Estimated by a model fitted to DFT

Formula; Space group; System; Functional; Result
MgO; -; B_Mg–Ni_Mg pair; ML-predicted DFT-HSE06; association energy for B_Mg⁺ + Ni_Mg⁺ ⇌ (B_Mg-Ni_Mg)²⁺ (positive if bound) 0.33 eV
wurtzite GaN; P63mc; Li on Ga's site next to Y on Ga's site; ML-predicted DFT-HSE06; association energy for Li_Ga⁻ + Y_Ga⁰ ⇌ (Li_Ga-Y_Ga)⁻ (positive if bound) 0.24 eV
InP; -; Na_In–Cr_i pair; ML-predicted DFT-HSE06; association energy for Na_In²⁻ + Cr_i⁺ ⇌ (Na_In-Cr_i)⁻ (positive if bound) 1.08 eV
m-HfO2; -; La_Hf–F_i pair; surrogate DFT-HSE06; association energy for La_Hf⁻ + F_i⁻ ⇌ (La_Hf-F_i)²⁻ (positive if bound) 0.43 eV
α-Al2O3; -; Si_O–N_i pair; ML-estimated DFT-HSE06; association energy for Si_O²⁻ + N_i⁻ ⇌ (Si_O-N_i)³⁻ (positive if bound) 0 eV
α-SnO; P4/nmm, tetragonal; Cu_Sn–Zr_Sn pair; ML-estimated DFT-HSE06; association energy for E_F at the VBM (positive if bound) 0.17 eV
wurtzite AlN; P63mc; Mn on Al's site next to interstitial Cl; ML-predicted DFT-HSE06; association energy for Mn_Al⁻ + Cl_i⁰ ⇌ (Mn_Al-Cl_i)⁻ (positive if bound) 0.93 eV
4H-SiC; P63mc; Ti on C's site next to interstitial C; ML-estimated DFT-HSE06; association energy for neutral defects (positive if bound) 1.3 eV
beta-Ga2O3; -; F_O–Fe_i pair; ML-estimated DFT-HSE06; association energy for neutral defects (positive if bound) 0.15 eV
diamond cubic Si; Fd-3m; B on Si's site next to H on Si's site; estimated DFT-HSE06; association energy for E_F at the CBM (positive if bound) -0.73 eV
tetragonal TiSrO3; I4/mcm, tetragonal; In_Ti–Te_O pair; ML-predicted DFT-HSE06; association energy for In_Ti⁻ + Te_O²⁺ ⇌ (In_Ti-Te_O)⁺ (positive if bound) 0.18 eV
rutile SnO2; P42/mnm; Sb on Sn's site next to interstitial Cu; ML-estimated DFT-HSE06; association energy for Sb_Sn⁺ + Cu_i⁺ ⇌ (Sb_Sn-Cu_i)²⁺ (positive if bound) -0.29 eV
2H-MoS2; -; F_S–Si_Mo pair; ML-DFT-HSE06; association energy for F_S⁰ + Si_Mo⁻ ⇌ (F_S-Si_Mo)⁻ (positive if bound) 1.41 eV
beta-Si3N4; -; B_Si–Zr_Si pair; ML-estimated DFT-HSE06; association energy for B_Si⁻ + Zr_Si⁰ ⇌ (B_Si-Zr_Si)⁻ (positive if bound) 0.35 eV
hexagonal BN; -; C_N–Mg_B pair; ML-predicted DFT-HSE06; association energy for C_N⁺ + Mg_B⁺ ⇌ (C_N-Mg_B)²⁺ (positive if bound) 1.68 eV
CaF2; Fm-3m; Cl on F's site next to O on F's site; surrogate DFT-HSE06; association energy for E_F at midgap (positive if bound) 0.42 eV
bixbyite In2O3; Ia-3; Ni on In's site next to a vacancy of In; ML-DFT-HSE06; association energy for Ni_In⁻ + V_In²⁻ ⇌ (Ni_In-V_In)³⁻ (positive if bound) -0.08 eV
quartz (SiO2); P3_221, trigonal; B_Si–Cu_Si pair; surrogate DFT-HSE06; association energy for B_Si⁻ + Cu_Si²⁻ ⇌ (B_Si-Cu_Si)³⁻ (positive if bound) -0.99 eV
zinc-blende GaP; F-43m; Ag on Ga's site next to a vacancy of Ga; ML-predicted DFT-HSE06; association energy for Ag_Ga²⁻ + V_Ga³⁻ ⇌ (Ag_Ga-V_Ga)⁵⁻ (positive if bound) -1.8 eV
hexagonal La2O3; P-3m1; Hf on La's site next to P on O's site; ML-DFT-HSE06; association energy for Hf_La⁻ + P_O⁻ ⇌ (Hf_La-P_O)²⁻ (positive if bound) 0.75 eV
monoclinic ZrO2; P21/c; Be on Zr's site next to Nb on Zr's site; ML-estimated DFT-HSE06; association energy for Fermi level at the host's own trapped hole's level (positive if bound) -0.01 eV
HfSiO4; I41/amd; P on Si's site next to Re on Hf's site; estimated DFT-HSE06; association energy for P_Si⁺ + Re_Hf⁰ ⇌ (P_Si-Re_Hf)⁺ (positive if bound) 0.2 eV
CuAu-type GaInAs2; -; Fe_Ga–Re_In pair, ordered alloy; estimated DFT-HSE06; association energy for Fe_Ga⁻ + Re_In⁺ ⇌ (Fe_Ga-Re_In)⁰ (positive if bound) 0.37 eV
alpha-BeO; -; Sb_Be–K_i pair; ML-predicted DFT-HSE06; association energy for Sb_Be⁺ + K_i⁺ ⇌ (Sb_Be-K_i)²⁺ (positive if bound) -0.57 eV